Neural-network predictions for known or invented materials.

| Crystal | Space group | System | Theory | Remark | Result |
|---|---|---|---|---|---|
| LaOS | Cmce | - | ML-DFT-r2SCAN | - | high-frequency dielectric constant 5.43 |
| InGaAs (56.25% In)/InAsP (93.75% P), coherently strained to (001)-oriented GaSb | - | - | ML-HSE06+SOC | this method failed a lab check | valence band offset ΔE$_{v}$ (positive if lower in the second layer) 0.35 eV |
| monoclinic ordered In$_{2}$Se$_{1.5}$S$_{1.5}$ | Cc | - | ML-r2SCANh | without LO-TO splitting | ω$_{max}$(Γ) 333 1/cm |
| hexagonal calcium imide (12$\bar{3}$0) surface | P6/m | from the bulk band edges | ML-DFT-r2SCAN | - | E$_{vac}$ − E$_{VBM}$ 3.67 eV |
| tetragonal magnesium copper indium telluride (MgCu$_{7}$In$_{8}$Te$_{16}$) | I$\bar{4}$ | (114) face | ML-DFT-r2SCAN | - | surface formation energy 0.32 J/m² |
| amorphous SiO$_{2}$/HfO$_{2}$ with a mixed-oxide dipole layer (75% Ba, 25% Zr) | - | - | ML-DFT-r2SCAN | a learned potential made the glass; this method failed a lab check; the HfO2 is largely crystalline | ΔV$_{T}$ -1.134 V |
| monoclinic Cr-Ga compound Cr$_{7}$Ga$_{3}$ | C2/m | - | ML-DFT-r2SCAN | - | estimated bandgap energy 0.00 eV |
| Co on top of Si (111), with segregated P | - | - | ML-DFT-r2SCAN | - | interfacial energy per unit area (γ$_{int}$) 0.28 J/m² |
| orthorhombic magnesium orthogermanate | Imma | Al at the Mg position (AlMg), in the growth limit that most favours this defect | ML-r2SCAN with HSE06 band edges | further charges may be stable | formation energy ΔE$_{f}$ with the Fermi level at the center of the bandgap -0.85 eV |
| a-Ge$_{35}$In$_{8}$Se$_{20}$Te$_{37}$ | - | - | ML-r2SCAN+rVV10 | a learned potential made the glass | E 26.1 GPa |
| YNi3Sn6 | Cmcm | - | ML-DFT-r2SCAN | - | plasma energy 3.69 eV |
| GeTe (110) [Fm$\bar{3}$m] on a SnSe (100) [Pnma] substrate, lattice match 2 | - | - | ML-r2SCAN+rVV10 with HSE06 band edges | - | valence band offset ΔE$_{v}$ (positive if lower in the substrate) 0.38 eV |
| rhombohedral tantalum niobium silver oxide (TaNb$_{2}$Ag$_{9}$O$_{12}$) | R3m | - | ML-DFT-r2SCAN | without LO-TO splitting | ω$_{max}$(Γ) 809 1/cm |
| HfSiS–1L-Bi$_{2}$Te$_{3}$ interface | - | - | ML-r2SCAN+rVV10 | - | unrelaxed work of separation W$_{sep}$ 0.30 J/m² |
| P-3m1 Ge2As2Te5(0001) on P212121 BeO2H2(011) | - | - | ML-r2SCAN+rVV10 with HSE06 band edges | - | valence band offset ΔE$_{v}$ (positive if lower in the substrate) 3.70 eV |
| tetragonal yttrium gold silicide (YAu$_{2}$Si$_{2}$) | P4/nmm | - | ML-DFT-r2SCAN | - | ΔE$_{f}$ -0.55 eV/atom |
| amorphous Zr58Ti31B11 oxide | - | - | ML-r2SCAN+rVV10 | a learned potential made the glass | mass per unit volume 4.76 g cm⁻³ |
| tetragonal SrCaLa$_{8}$Si$_{6}$O$_{26}$ | P$\bar{4}$m2 | temp. 300 K | ML-DFT-r2SCAN | - | κ$_{L}$ (isotopically pure) 2.15 W/m·K |
| La2S3 | Fdd2 | - | ML-DFT-r2SCAN | - | directionally averaged lattice thermal conductivity κ$_{l}$ at 300 K for a monoisotopic composition (Peierls–Boltzmann equation, r2SCAN) 1.80 W/m·K |
| triclinic Sr$_{4}$Sm$_{2}$YRhO$_{10}$ | P1 | - | ML-r2SCAN+rVV10 | - | compression modulus 123 GPa |
| Mg2AsPO7 | Cm | - | ML-DFT-HSE06 | - | high-frequency dielectric constant 2.74 |
| orthorhombic cadmium aluminum oxide (Cd$_{5}$Al$_{6}$O$_{14}$) | Cmc2$_{1}$ | (100) face, from the bulk band edges | ML-DFT-HSE06 | - | E$_{vac}$ − E$_{VBM}$ 7.65 eV |
| orthorhombic chromium(II,III) oxide (011) surface | Imma | - | ML-DFT-r2SCAN | - | surface formation energy 1.53 J/m² |
| Tl (10$\bar{1}$0)–1L-WSSe (Se side down) interface | - | - | ML-r2SCAN+rVV10 with HSE06 band edges | this method failed a lab check | electron barrier height 0.59 eV |